ML-DFT-r2SCAN gives CaPTa (P4/nmm) an E_form of -0.94 eV/atom.
ML-r2SCAN+rVV10 predicts that CaCdGa2S6 (C2) has an E_form of -1.00 eV/atom.
ML-r2SCAN+rVV10 gives Ge4S3Se (Pmmm) an E_form of -0.14 eV/atom.
ML-r2SCAN+rVV10 predicts that CoS2Sc2Se2 (I-42m) has an E_form of -1.54 eV/atom.
ML-DFT-r2SCAN predicts that Ac3Ir6Pd3Si17 (P4/mmm) has an E_form of -0.71 eV/atom.
ML-r2SCAN+U predicts that F4Pd2V (I4/mmm) has an E_form of -1.82 eV/atom.
ML-r2SCAN+D4 predicts that HfSe4Sn (Pmc21) has an E_form of -0.95 eV/atom.
ML-r2SCAN+rVV10 gives As4S3Te3 (Pmc21) an E_form of -0.01 eV/atom.